Estimates for ideal, clean interfaces

compound & theory & remark & work of separation [J/m²] \\
\hline
Pnma SrIn2O4(001) on R-3m AgInO2(01-12) & ML-estimated r2SCAN+rVV10 & - & 1.28 \\
cubic YH$_2$ (111)/matlockite-type BaHBr (001) & ML-estimated r2SCAN+rVV10 & this method failed a lab check: work of separation & 0.29 \\
P6/mmm YCu5(0001) on Fm-3m Na2Se(111) & ML-estimated r2SCAN+rVV10 & this method failed a lab check: work of separation & 1.09 \\
monoclinic MoTe$_2$ (001)/tetragonal PbTiO$_3$ (100) & ML-estimated r2SCAN+rVV10 & this method failed a lab check: work of separation & 0.37 \\
orthorhombic Cu$_3$Sn (001)/cubic ScAl$_3$ (110) & ML-estimated r2SCAN+rVV10 & - & 2.15 \\
tetragonal Zr$_3$Te (101)/orthorhombic CoGe$_2$ (110) & ML-estimated r2SCAN+rVV10 & - & 3.3 \\
full-Heusler Co$_2$FeAl (110)/wurtz-stannite AgCd$_2$GaS$_4$ (100) & ML-estimated r2SCAN+rVV10 & this method failed a lab check: work of separation & 1.79 \\
NaCl-type TbAs (100)/tetragonal MoSi$_2$ (001) & ML-estimated r2SCAN+rVV10 & - & 1.54 \\
CuAu(101) on TaN-ended TaN(0001) (ε-TaN structure) & ML-estimated r2SCAN+rVV10 & this method has passed no lab check, and failed one on pairs that react & 1.94 \\
rutile-type IrO$_2$ (100)/hexagonal ZnO (10-10) & ML-estimated r2SCAN+rVV10 & this method failed a lab check: work of separation & 1.16 \\
tetragonal RbAlF$_4$ (111)/rhombohedral BaGeF$_6$ (10-10) & ML-estimated r2SCAN+rVV10 & - & 0.42 \\
orthorhombic PdSi (011)/monoclinic Te$_2$O$_5$ (001) & ML-estimated r2SCAN+rVV10 & this method failed a lab check: work of separation & 1.56 \\